## YHg3 (P63/mmc)
ML-r2SCAN results
DOS(E_F): 0.474 per eV per atom

## Y2Ti2Ge2N (I4/mmm, No. 139)
ML-r2SCAN results
DOS(E_F): 0.546 per eV per atom

## Pd4AuNb (Cmmm, No. 65)
ML-r2SCAN results
DOS(E_F): 0.499 per eV per atom

## SrRhAl4 (Cmcm, No. 63)
ML-r2SCAN results
DOS(E_F): 0.371 per eV per atom